| compound | symmetry | system | method | remark | result |
|---|---|---|---|---|---|
| HfO<sub>2</sub> with a Cu<sub>3</sub>W metal gate | - | - | ML-DFT-r2SCAN | a learned potential made the glass; this method failed a lab check | effective work function 4.0 eV |
| ScCo2Ge2 | I4/mmm | Co and Ge on each other's sites, charge: 0 | ML-DFT-r2SCAN | - | energy to exchange two nearby atoms 2.4 eV |
| GaAs(110) (F-43m) covered by LaOF(101) (P4/nmm) | - | - | ML-r2SCAN+rVV10 | this method failed a lab check | work of separation 1.0 J/m² |
| Ag<sub>9</sub>Se<sub>8</sub> | No. 225 | - | ML-DFT-r2SCAN | - | plasma frequency 2.8 eV |
| PbGd8O13 | R-3m | - | ML-DFT-r2SCAN | - | bulk modulus 135 GPa |
| amorphous Al47Si37Y16 oxide | - | - | an ML model of a learned potential | - | density 3.0 g/cm³ |
| CoIr<sub>5</sub>Ga<sub>6</sub> | No. 121 | - | ML-DFT-r2SCAN | - | plasma frequency 4.0 eV |
| AgCuAl2S4 | P4212 | P on Al's site | ML-r2SCAN with HSE06 band edges | further charges may be stable | transition level above valence band (0/-1) 2.0 eV |
| Zn<sub>7</sub>Ge<sub>2</sub>Pt<sub>29</sub> | No. 1 | - | ML-PBEsol+SOC | - | resistivity at 300 K 64 μΩ cm |
| Fr3Na2F5 | I4/mmm | - | ML-DFT-r2SCAN | without LO-TO splitting | highest zone-center phonon 308 cm-1 |
| Ra<sub>3</sub>MoO<sub>6</sub> | No. 225 | - | ML-DFT-r2SCAN | - | electronic permittivity by r2SCAN 4.6 |
| RuTa<sub>4</sub>Te<sub>4</sub> | No. 124 | - | ML-DFT-r2SCAN | - | formation energy -0.4 eV/atom |